Rough figures, taken from calculations and perturbed at random

Within approximate HSE06, the first-neighbour pair formed by the N-on-C substitution and Sn substituting for C in C [Fd-3m] is found to have a binding energy of the neutral pair of 1.28 eV.

The Ga_Ge-S_Ge complex in diamond-cubic Ge [Fd-3m] was studied in approximate HSE06, where its binding energy (positive if they attract) (Ga_Ge(-1) + S_Ge(0) → Ga_Ge–S_Ge(-1)) equals 0.28 eV.

The Mg_Ga-N_O pair in β-Ga2O3 was studied in approximate HSE06 (remark: Mg_Ga–N_O(+1) is lower with its parts further apart; Mg_Ga–N_O(+1) has rearranged away from the named sites; the host may rearrange around Mg_Ga–N_O(+1)), where its reaction energy gain for Mg_Ga(-1) + N_O(+2) → Mg_Ga–N_O(+1) equals 1.33 eV.

Al on Zr's site next to Y on Hf's site in Hf0.5Zr0.5O2 in hafnia's polar orthorhombic form, with Hf and Zr in alternate (001) planes was studied in approximate HSE06, where its binding energy evaluated at mid-gap equals -0.09 eV.

The S_O-S_O pair in monoclinic HfO2 was studied in approximate HSE06 (remark: a level of S_O–S_O may be missing), where its association energy for S_O(0) + S_O(+2) → S_O–S_O(+2) equals 1.22 eV.

Within approximate HSE06, a complex of C on the N sublattice and the C-on-N substitution at nearest-neighbour separation in cubic BN is found to have a charge-neutral pair binding energy of 1.72 eV.

Within approximate HSE06, B on the Si site next to substitutional B on the Si sublattice in β-Si3N4 is found to have a binding energy (positive if they attract) (B_Si(-1) + B_Si(-1) → B_Si–B_Si(-2)) of -0.72 eV.

The Pt_Si-Sn_Si pair in diamond cubic Si [Fd-3m] was studied in approximate HSE06, where its fixed-charge binding energy for Pt_Si(-1) + Sn_Si(0) → Pt_Si–Sn_Si(-1) equals 0.16 eV.

F substituting for O beside Al substituting for La in hexagonal La2O3 was studied in approximate HSE06 (remark: a level of F_O(0) may be missing), where its binding energy (positive if they attract) (between neutral defects) equals 0.52 eV.

A complex of B at a Si site and a Si atom occupying a Hf site in HfSiO4 [I41/amd] was studied in approximate HSE06, where its binding energy with pair and constituents neutral equals 1.67 eV.

One O atom in an interstitial position and an extra O atom between lattice sites side by side in cubic Y2O3 was studied in approximate HSE06 (remark: O_i–O_i(-4) is lower with its parts further apart), where its binding energy evaluated at the conduction band's bottom equals -1.18 eV.

Within approximate HSE06, the F_N substitutional defect as a nearest neighbour of a single Fe atom replacing Ga in wurtzite GaN is found to have a binding energy for all-neutral constituents of 1.09 eV.

The N_O-Zn_Cu complex in Cu2O [Pn-3m] was studied in approximate HSE06, where its binding energy with the Fermi level at the conduction band's bottom equals 0.4 eV.

A single Al atom replacing Ga adjacent to a single Al atom replacing Zn in InGaZnO4 [P2/m] (an ordered alloy) was studied in approximate HSE06, where its binding energy of the complex formed via Al_Ga(0) + Al_Zn(+1) → Al_Ga–Al_Zn(+1) equals -0.16 eV.

Cl on the O sublattice and H at an interstitial site on neighbouring sites in α-Al2O3 was studied in approximate HSE06 (remark: a lower state of Cl_O–H_i(+3) may be missing), where its fixed-charge binding energy (q = +3) equals 1.09 eV.

A single Y atom replacing Sn adjacent to N substituting for O in α-SnO [P4/nmm] was studied in approximate HSE06 (remark: N_O–Y_Sn(0) has rearranged away from the named sites), where its Fermi-level-dependent binding energy at the valence band's top equals 0.41 eV.